Rough figures, taken from calculations and perturbed at random

| Crystal | Symmetry | Case | Functional | Remark | Result |
|---|---|---|---|---|---|
| SiGe, ordered as zinc blende (the real alloy is random) | - | nearest-neighbour configuration of a vacancy left by a missing Si atom and the P-on-Si substitution | approximate HSE06 | P_Si–v_Si(+1) can rearrange into a lower defect; P_Si–v_Si can rearrange into a lower defect; P_Si(+1) can rearrange into a lower defect | binding energy (positive if they attract) (P_Si(+1) + v_Si(0) → P_Si–v_Si(+1)) -0.28 eV |
| α-Al2O3 | - | C on Al's site next to La on Al's site | approximate HSE06 | - | neutral binding energy 1.33 eV |
| zinc-blende InP | - | first-neighbour pair formed by Sn substituting for In and interstitial H | approximate HSE06 | - | stabilization energy of the pair in Sn_In(+1) + H_i(-1) → Sn_In–H_i(0) 1.14 eV |
| 2H-AlN | - | C replacing a N atom paired with a missing Al atom | approximate HSE06 | C_N–v_Al can rearrange into a lower defect; v_Al can rearrange into a lower defect | binding energy (attraction positive) for C_N(-1) + v_Al(-2) → C_N–v_Al(-3) -0.09 eV |
| wurtzite GaN | P63mc | C_N-C_N pair | approximate HSE06 | - | reaction energy gain for C_N(-1) + C_N(0) → C_N–C_N(-1) 0.71 eV |
| monoclinic HfO2 | P21/c | Sc in place of one Hf atom paired with a vacant O site | approximate HSE06 | - | charge-conserving binding energy for Sc_Hf(0) + v_O(+2) → Sc_Hf–v_O(+2) 0.67 eV |
| zinc-blende GaSb | - | Te on the Sb site paired with Te on the Sb site | approximate HSE06 | - | Fermi-level-dependent binding energy at the valence band's top -0.23 eV |
| diamond cubic Si | Fd-3m | Au substituting for Si paired with interstitial O | approximate HSE06 | - | binding energy (positive if they attract) (Fermi level at the conduction band's bottom) 0.21 eV |
| cubic GaAs | - | B on the Ga sublattice next to substitutional As on the Ga site | approximate HSE06 | - | binding energy (Fermi level at the valence band's top) -0.3 eV |
| wurtzite ZnO | - | Li occupying one Zn site adjacent to Si on the Zn sublattice | approximate HSE06 | a level of Li_Zn(0) may be missing; Li_Zn probably holds its hole too weakly here | neutral-state association energy 3.85 eV |
| MgO | Fm-3m | N on O's site next to interstitial H | approximate HSE06 | - | Fermi-level-dependent binding energy at the conduction band's bottom 0.05 eV |
| quartz-type GeO2 | - | nearest-neighbour pair of F substituting for O and a vacant O site | approximate HSE06 | - | charge-conserving binding energy for F_O(+1) + v_O(0) → F_O–v_O(+1) 0.22 eV |